orthorhombic Cu<sub>4</sub>AuGe<sub>3</sub> [Pmm2] / ML-r²SCAN / predicted band gap with spin-orbit coupling 0.00 eV
monoclinic TbB<sub>3</sub>O<sub>6</sub> [C2] / ML-r2SCAN + spin-orbit coupling / valence spin splitting coefficient α 0.0948 eV Å
cubic CdTe (100) with a cubic SiGe (110) overlayer / ML-r2SCAN+rVV10 / interface dipole 0.20 eV
trigonal MgCo<sub>2</sub>(PO<sub>4</sub>)<sub>2</sub> [P-3] / ML-r2SCAN+U / hole density of states mass 22.3 m_e